At the ML-r2SCAN level, AsCO8Si in Pnma, no. 62 shows a r2SCAN-calculated gap in the absence of spin-orbit effects of 2.54 eV.
At the ML-r2SCAN level, KNaBeF4 in P21/m shows a r2SCAN-calculated gap in the absence of spin-orbit effects of 7.97 eV.
At the ML-r2SCAN level, Cr7Fe8O40PSr16 in P-6m2, no. 187 shows a r2SCAN-calculated gap in the absence of spin-orbit effects of 0.42 eV.
According to ML-r2SCAN, I5K2Sb in C2, no. 5 has a r2SCAN-calculated gap in the absence of spin-orbit effects of 1.74 eV.
According to ML-r2SCAN, Rb2ZnI4 in P21 has a r2SCAN-calculated gap in the absence of spin-orbit effects of 3.81 eV.
According to ML-r2SCAN, Ba2S4Si in Fddd, no. 70 has a r2SCAN-calculated gap in the absence of spin-orbit effects of 3.15 eV.
At the ML-r2SCAN level, K2AgSb (potassium silver antimonide) in Cmcm, no. 63 shows a r2SCAN-calculated gap in the absence of spin-orbit effects of 1.49 eV.
According to ML-r2SCAN, C24H10F10Cs in P-1 has a r2SCAN-calculated gap in the absence of spin-orbit effects of 1.99 eV.
According to ML-r2SCAN, Ge2P12Si3SnZn6 in Pbam, no. 55 has a r2SCAN-calculated gap in the absence of spin-orbit effects of 1.15 eV.
According to ML-r2SCAN, Na2Zn3S4 in Ibam has a r2SCAN-calculated gap in the absence of spin-orbit effects of 2.92 eV.
At the ML-r2SCAN level, FFeSe in C2/m, no. 12 shows a r2SCAN-calculated gap in the absence of spin-orbit effects of 0.54 eV.
According to ML-r2SCAN, ZnH12C10O4F2 in P4/nmm, no. 129 has a r2SCAN-calculated gap in the absence of spin-orbit effects of 3.96 eV.
According to ML-r2SCAN, BeCu6S12Te2Zn10 in C2221, no. 20 has a r2SCAN-calculated gap in the absence of spin-orbit effects of 1.35 eV.
According to ML-r2SCAN, H12P12S4 in P21, no. 4 has a r2SCAN-calculated gap in the absence of spin-orbit effects of 2.85 eV.
According to ML-r2SCAN, Hg2MgO6Se in P-1, no. 2 has a r2SCAN-calculated gap in the absence of spin-orbit effects of 1.93 eV.
According to ML-r2SCAN, Li2NaBiBr6 in C2 has a r2SCAN-calculated gap in the absence of spin-orbit effects of 3.71 eV.